Calculated results with some random noise added

With approximate HSE06, we obtain for a Sn-for-Hf substitution adjacent to a Ti-for-Hf substitution in monoclinic HfO₂ in P2₁/c a binding energy E_b (Sn(Hf)²⁻ + Ti(Hf)⁻ -> (Sn(Hf)-Ti(Hf))³⁻, positive if bound) of -0.08 eV.

Calculations on B on N's site next to interstitial H in h-BN in P63/mmc with approximate HSE06 yield a (0/−) thermodynamic transition level below the conduction band edge of 2.82 eV.

With approximate HSE06, we obtain for an Al-for-Zr substitution adjacent to a Ga-for-Zr substitution in monoclinic ZrO₂ (remark: the host may rearrange around Al_Zr–Ga_Zr(+1); the host may rearrange around Al_Zr(+1)) a binding energy E_b (Al(Zr)⁺ + Ga(Zr)⁰ -> (Al(Zr)-Ga(Zr))⁺, positive if bound) of 1.42 eV.

With approximate HSE06, we obtain for a La-for-Zr substitution adjacent to a Ti-for-Hf substitution in HfZrO₄ in Pc (an ordered alloy) (remark: the host may rearrange around La_Zr–Ti_Hf(+1)) a (+/0) thermodynamic transition level above the valence band edge of 0.55 eV.

With approximate r2SCAN, we obtain for Cl migration by the interstitial mechanism in GeO2 in P3121 (α-quartz, charge -1) a migration barrier height along [0 0 1] of 0.01 eV.

Calculations on Sn on Si's site next to interstitial K in alpha-quartz SiO2 in P3221 with approximate HSE06 (remark: the host may rearrange around Sn_Si–K_i(0)) yield a binding energy E_b (neutral defects, positive if bound) of 3.16 eV.

Calculations on an Al-for-Zn substitution adjacent to H in an interstitial position in ZnTe in F4̄3m with approximate HSE06 yield a binding energy E_b (Al(Zn)⁺ + Hᵢ⁻ -> (Al(Zn)-Hᵢ)⁰, positive if bound) of 1.32 eV.

Calculations on an Al substitutional adjacent to a monovacancy in cubic diamond (C) with approximate HSE06 yield a (−/2−) thermodynamic transition level above the valence band edge of 2.71 eV.

With approximate r2SCAN, we obtain for Au migration by the interstitial mechanism in Y3Al5O12 in Ia-3d (garnet, charge -1) (remark: r2SCAN's barrier changed by +0.37 eV from the smaller supercell to the larger, so it may not be converged in the cell's size; In r2SCAN a form with the displaced host atom further from the guest, or the host further rearranged, lies up to 0.9 eV below the lowest compact form) an E_m (3D) of 1.54 eV.

Calculations on Sn migration by the interstitial mechanism in Al2O3 in C2/m (θ-phase, charge +4) with approximate HSE06 (remark: r2SCAN's barrier changed by +0.51 eV from the smaller supercell to the larger, so it may not be converged in the cell's size; In r2SCAN a form with the displaced host atom further from the guest, or the host further rearranged, lies up to 0.4 eV below the lowest compact form; The r2SCAN search in 100 sites also met a path whose top is at only about 1.6 eV) yield a migration barrier height along [0 0 1] of 2.62 eV.

With approximate HSE06, we obtain for a vacancy of Zn next to interstitial H in zinc-blende ZnSe in F-43m a binding energy E_b (neutral defects, positive if bound) of 3.17 eV.

Calculations on an In monovacancy in InGaZnO₄ in P2/m (an ordered alloy) with approximate HSE06 (remark: the host may rearrange around v_In(0)) yield a (0/2−) thermodynamic transition level above the valence band edge of 1.13 eV.

With approximate r2SCAN, we obtain for H hopping between interstitial positions in rhombohedral LaAlO₃ (singly positive) an E_m (3D) of 0.48 eV.

Calculations on P on C's site next to interstitial C in 4H-SiC in P63mc with approximate HSE06 (remark: P_C–C_i(0) is lower with its parts further apart) yield an acceptor ionization energy (0/−) of 2.14 eV.

With approximate HSE06, we obtain for a S-for-N substitution adjacent to a S-for-N substitution in alpha-GaN a binding energy E_b (S(N)⁺ + S(N)⁺ -> (S(N)-S(N))²⁺, positive if bound) of -0.27 eV.

With approximate HSE06, we obtain for a Ga-for-Al substitution adjacent to an Al monovacancy in wurtzite AlN in P6₃mc (remark: Ga_Al–v_Al can rearrange into a lower defect; v_Al can rearrange into a lower defect) a binding energy E_b (E_F at midgap, positive if bound) of 0.18 eV.